Surrogate-model predictions

Crystal	Theory	Remark	W_sep [J m⁻²]
P6_3mc CdS(11-20)/R-3m RbLuSe2(0001) stack	surrogate r²SCAN+rVV10	-	0.37
P4/nmm BaHI(001)/Fm-3m MgO(100) stack	surrogate r²SCAN+rVV10	-	0.23
Fm-3m NiSi2(111) on P4/nmm BiOCl(001)	surrogate r²SCAN+rVV10	this method failed a lab check: work of separation	0.29
Im-3m Cr(110) on I-42m Cu2HgSiTe4(110)	surrogate r²SCAN+rVV10	this method failed a lab check: work of separation	2.13
interface between Hf(0001) and HfGeO4(112)	surrogate r²SCAN+rVV10	this method failed a lab check: a work of adhesion's change between two substrates	3.42
Fd-3m C(110)/I-42d CuAlS2(110) stack	surrogate r²SCAN+rVV10	-	1.35
Pbcn Mo2C(101)/Fm-3m Rb2Te(111) stack	surrogate r²SCAN+rVV10	this method failed a lab check: work of separation	0.75
Mg(0001) on Ti-ended Ti2AlC(0001) (211 MAX structure)	surrogate r²SCAN+rVV10	this method has passed no lab check, and failed one on pairs that react	2.65
Fm-3m RbI(110)/F-43m TiPtGe(110) stack	surrogate r²SCAN+rVV10	-	0.73
Pm-3m TbZn(100)/P6/mmm HfB2(11-20) stack	surrogate r²SCAN+rVV10	-	3.6
P6_3/mmc Cr2AlC(0001)/Fm-3m Pb(111) stack	surrogate r²SCAN+rVV10	-	2.83
P-6m2 MoP(0001)/Pnma Co2Si(101) stack	surrogate r²SCAN+rVV10	-	5.38
Fd-3m NdMg2(111) on Pm-3m CsAu(110)	surrogate r²SCAN+rVV10	this method failed a lab check: work of separation	1
I4/mcm V5Si3(110)/Fm-3m BaS(100) stack	surrogate r²SCAN+rVV10	this method failed a lab check: work of separation	1.16
P4/mmm CoPt(100)/Pnma SrZnO2(001) stack	surrogate r²SCAN+rVV10	this method failed a lab check: work of separation	1.64
P-3m1 PtTe2(0001) on Fm-3m SrF2(110)	surrogate r²SCAN+rVV10	this method failed a lab check: work of separation	0.25